Ce3Pd5Si5 (C2/m), (100) surface by ML-BEEF-vdW, on RPBE's structures → BEEF-vdW hydrogen adsorption energy E_ads -0.43 eV